Surrogate-model predictions

monoclinic HfO2, Fe on Hf's site next to Lu on Hf's site | ML-estimated HSE06 | binding energy (positive if they attract) (Fermi level at the host's own trapped hole's level): 0.27 eV